Estimates from a network trained on simulations for materials that may not exist (not simulated directly)

When rhombohedral CaSc$_2$S$_4$ (space group R$\bar{3}$m, rhombohedral) is calculated with ML-r2SCAN+rVV10, the electron effective mass m* is 0.82 m0. When Bi15GaZr8O40 (space group P1) is calculated with ML-r²SCAN, the electron effective mass m* is 0.62 m0. When Ca3SnO4 (space group P-1) is calculated with ML-r²SCAN, the electron effective mass m* is 0.57 m0. When tetragonal RbCr$_3$GeSe$_3$O$_2$ (space group I$\bar{4}$2d, tetragonal) is calculated with ML-r2SCAN+rVV10, the electron effective mass m* is 2.21 m0. We ran ML-r2SCAN+rVV10 on tetragonal Rb$_3$KS$_2$ (space group P$\bar{4}$m2, tetragonal) and found that its electron effective mass m* is 0.37 m0. When MgCr3(SO4)3(CeO4)3 (space group P1) is calculated with ML-r2SCAN+U, the electron effective mass m* is 41 m0. We ran ML-r2SCAN+U on monoclinic barium hexahydroxocuprate(II) (space group P2$_1$/c, monoclinic) and found that its electron effective mass m* is 27.4 m0. When triclinic Bi$_3$In$_4$S$_{10}$ (space group P$\bar{1}$, triclinic) is calculated with ML-r²SCAN, the electron effective mass m* is 0.79 m0. We ran ML-r2SCAN+rVV10 on monoclinic CaBi$_4$Se$_7$ (space group Cm, monoclinic) and found that its electron effective mass m* is 0.232 m0. We ran ML-r²SCAN on monoclinic HgAl$_4$O$_7$ (space group C2/c, monoclinic) and found that its electron effective mass m* is 0.50 m0. We ran ML-r²SCAN on monoclinic Rb$_4$Na$_2$Te$_3$O$_{12}$ (space group P2$_1$/c, monoclinic) and found that its electron effective mass m* is 0.59 m0. When rhombohedral Ca$_2$As$_2$S (space group R3, rhombohedral) is calculated with ML-r²SCAN, the electron effective mass m* is 0.52 m0. When triclinic Ga$_6$Hg$_3$Se$_4$S$_8$ (space group P$\bar{1}$, triclinic) is calculated with ML-r²SCAN, the electron effective mass m* is 0.209 m0. We ran ML-r²SCAN on tetragonal CaAg$_2$O$_4$ (space group I4$_1$/a, tetragonal) and found that its electron effective mass m* is 2.31 m0. We ran ML-r²SCAN on triclinic Sb$_2$As$_5$PdF$_{15}$ (space group P1, triclinic) and found that its electron effective mass m* is 6.6 m0. We ran ML-r²SCAN on orthorhombic RbTlTiO$_3$ (space group Cmcm, orthorhombic) and found that its electron effective mass m* is 1.25 m0.